Crystal & Space group & Case & Functional & Remark & Result \\
\hline
F-43m CdSe(111)A on P63/mmc MoSe2(0001) & - & - & ML-r2SCAN+rVV10 with HSE06 band edges & - & VBO (CdSe − MoSe$_2$) 0.04 eV \\
a-As$_{20}$Te$_{80}$ & - & - & ML-DFT-HSE06 & a learned potential made the glass & estimated E$_g$ excluding tail states 1.18 eV \\
Hf$_2$Ga–Ge(100) interface & - & - & ML-r2SCAN with HSE06 band edges & this method failed a lab check & n-type SBH 0.47 eV \\
Ga$_5$MnO$_8$ (110) surface & F$\bar{4}$3m & - & ML-RPBE & - & oxygen adsorption energy calculated with the RPBE functional 1.31 eV \\
silver(I) phosphate & P4$_1$22 & - & ML-evGW0 & - & estimated energy gap 2.43 eV \\
crystalline Zr3AlN4 on amorphous HfSiO4 & - & - & ML-DFT-r2SCAN & a learned potential made the glass; this method failed a lab check & effective work function (EWF) 4.26 eV \\
SbPO$_3$ & R3m & - & ML-DFT-HSE06 & - & estimated energy gap 4.64 eV \\
CoV$_4$O$_{10}$·4H$_2$O (011) surface & P$\bar{1}$ & from the bulk band edges & ML-DFT-HSE06 & - & VBM depth below vacuum 7.36 eV \\
HfTa2GeC & P4/mmm & - & ML-DFT-r2SCAN & - & estimated energy gap 0.00 eV \\
amorphous 69ZrO$_2$-23TiO$_2$-8WO$_3$ (mol%) & - & - & ML-r2SCAN+rVV10 & a learned potential made the glass & formation energy per atom (E$_{form}$) -3.45 eV per atom \\
MgGd$_{14}$La$_2$Si$_2$O$_{29}$ & Imm2 & V$_\text{La}^{0}$ defect, μ_La at the La-rich limit & ML-DFT-r2SCAN & - & formation energy 12.95 eV \\
Hf$_5$Ga$_3$–AlN(10$\bar{1}$0) interface & - & - & ML-r2SCAN with HSE06 band edges & this method failed a lab check & n-type SBH 2.41 eV \\
Pb$_3$La$_5$Se & P6$_3$/mcm & - & ML-DFT-r2SCAN & - & rigidity modulus 31.5 GPa \\
PdCdCs$_4$Te$_4$ & Ibam & - & ML-r2SCAN+rVV10 & - & hole eff. mass 2.08 mₑ \\
ReRbCs$_4$O$_6$ & C2/m & - & ML-DD-r2SCANH with spin-orbit coupling & - & estimated energy gap 4.64 eV \\
ZrSr$_3$Se$_5$ & P2/c & V$_\text{Zr}$ migration, ion charge: 1, path: the easiest & ML-HSE06 on a learned potential's paths & - & migration barrier 1.58 eV \\
β-W(110)/ZrS$_3$(001) interface & - & - & ML-r2SCAN+rVV10 with HSE06 band edges & this method failed a lab check & n-type SBH 0.06 eV \\
AlGaO$_3$ & R32 & Si$_\text{Al}$ defect & ML-r2SCAN with HSE06 band edges & further charges may be stable & ε(+1/0) − E$_v$ 6.01 eV \\
Pd$_5$In$_3$–Si(100) interface & - & - & ML-DFT-r2SCAN & - & interface energy 0.38 J/m^2 \\
ZrGe2 on AlGaN2(000-1) & - & - & ML-r2SCAN with HSE06 band edges & this method failed a lab check & n-type SBH 2.15 eV \\
Cd$_5$ZnBeO$_7$ & P4/mcc & - & ML-DFT-r2SCAN & - & electronic dielectric constant 5.30 \\
PbSe$_2$S$_3$ & I4$_1$22 & - & ML-DFT-r2SCAN & - & rigidity modulus 8.9 GPa \\
CsGd2YCu2I4O4 & P1 & - & ML-DFT-r2SCAN & without LO-TO splitting & highest optical phonon frequency at Γ 593 cm^-1 \\
Cu$_2$InSbS$_4$ (103) surface & Pmn2$_1$ & - & ML-r2SCAN+rVV10 & - & surface energy γ 0.49 J/m^2 \\
YKHP$_3$O$_{10}$ & P$\bar{1}$ & - & ML-DFT-r2SCAN & without LO-TO splitting & highest optical phonon frequency at Γ 2659 cm^-1 \\
lithium orthotantalate (110) surface & I$\bar{4}$3m & - & ML-DFT-r2SCAN & - & VBM depth below vacuum 6.30 eV \\
monolayer SnS$_2$/RuAl(110) interface & - & - & ML-r2SCAN+rVV10 & - & work per unit area to rigidly separate the interface 5.86 J/m^2 \\
PtGeSeS$_2$ & Cm & - & ML-DFT-HSE06 & - & electronic dielectric constant 7.44 \\
a-Ge$_{17}$Sb$_4$Se$_{71}$Te$_8$ & - & - & ML-r2SCAN with HSE06's shift & a learned potential made the glass; this method failed a lab check & estimated Tauc bandgap E$_g$ 1.46 eV \\
bcc W(100)/La$_2$Si$_2$O$_7$(001) interface & - & - & ML-r2SCAN+rVV10 with HSE06 band edges & this method failed a lab check & n-type SBH 2.62 eV \\
BiLuBa$_2$S$_5$ & P6$_3$/m & - & ML-r2SCAN+rVV10 & - & electron effective mass 0.60 mₑ \\
SiC(111)B (F$\bar{4}$3m)/TiGe$_2$(001), coincidence cell 4 & - & - & ML-r2SCAN+rVV10 & this method failed a lab check & W$_{sep}$ 3.51 J/m^2 \\